| compound | functional | remark | Young's modulus [GPa] |
|---|---|---|---|
| amorphous Si82Sr10Y8 oxide | ML-r2SCAN+rVV10 | a learned potential made the glass | 66 |